Surrogate-model predictions

{"compound": "zinc-blende ZnSe", "space_group": "F-43m", "system": "complex of substitutional As on the Zn sublattice and Re replacing a Zn atom", "method": "surrogate HSE06", "remark": "shallow levels aren't counted", "thermodynamic +1/0 level above the valence band [eV]": 1.3}
{"compound": "rutile TiO2", "system": "Zn on Ti's site next to a vacancy of Ti", "method": "ML-predicted HSE06", "binding energy in the neutral charge state [eV]": 0.69}
{"compound": "4H-SiC", "system": "Be on C's site next to Zn on C's site", "method": "ML-HSE06", "remark": "shallow levels aren't counted", "transition level above valence band (+1/0) [eV]": 0.62}
{"compound": "HfO2", "space_group": "Pca21", "system": "C on O's site next to interstitial Li", "method": "ML-estimated HSE06", "binding energy of the +3 complex [eV]": 0.02}
{"compound": "wurtzite GaN", "space_group": "P63mc", "system": "Be_i-Ga_i pair", "method": "estimated HSE06", "binding energy (positive if they attract) (Be_i(+2) + Ga_i(+1) + 2 e⁻ → Be_i–Ga_i(+1)) [eV]": 0.7}
{"compound": "c-In2O3", "system": "Ag_In-F_i pair", "method": "surrogate HSE06", "pair binding energy at total charge 0 [eV]": 0.58}
{"compound": "bixbyite Sc2O3", "system": "Si-on-Sc substitution and one Mn atom in an interstitial position on neighbouring sites", "method": "estimated HSE06", "energy gain upon Si_Sc(+1) + Mn_i(+1) → Si_Sc–Mn_i(+2) [eV]": 0.7}
{"compound": "α-quartz SiO2", "space_group": "P3221", "system": "single Nb atom replacing Si paired with one As atom in place of a host Si atom at nearest-neighbour distance", "method": "estimated HSE06", "binding energy of the 0 complex [eV]": 2.24}